Estimated by a model fitted to DFT

film of cubic YMg (100) on hexagonal CuS (0001) by estimated r²SCAN+rVV10 -> interface separation energy 4.66 J m-2
Rh (001)/Nb2C (01−11) (anti-CdI2 structure) by estimated r²SCAN+rVV10 (remark: this method has passed no lab check, and failed one on pairs that react) -> work of interfacial separation per unit area 4.9 J m-2